Calculated results with some random noise added

approximate DFT-HSE06 gives carbon replacing gallium adjacent to carbon replacing gallium in GaN an E(+/0) - E$_{VBM}$ of 2.65 eV.
approximate DFT-HSE06 gives scandium replacing magnesium adjacent to boron replacing magnesium in MgO an E(2+/+) - E$_{VBM}$ of 5.58 eV.
approximate DFT-HSE06 gives the oxygen vacancy adjacent to the germanium vacancy in alpha-quartz GeO$_2$ (P3$_1$21, #152) (remark: the host may rearrange around v_Ge–v_O(-4); v_Ge–v_O(-4) may not be converged; v_Ge–v_O can rearrange into a lower defect) an E(2-/4-) - E$_{VBM}$ of 5.11 eV.
approximate DFT-HSE06 gives carbon replacing oxygen adjacent to carbon replacing oxygen in bixbyite In$_2$O$_3$ (Ia$\bar{3}$, #206) (remark: C_O–C_O(+6) may not be converged; a level of C_O–C_O may be missing) an E(6+/4+) - E$_{VBM}$ of -0.08 eV.